compound  symmetry  functional  lattice vibrational free energy at 200 K [meV per atom]
Ba7Mg7O17TiZn  P-1  ML-r2SCAN  42.2
Ni2PdSc12Se10Ti3  P-3m1  ML-r2SCAN  11.5
Br2CuO6  P-1  ML-r2SCAN+rVV10  51.3
CuLi2Sb  P4/nmm  ML-r2SCAN+rVV10  14.1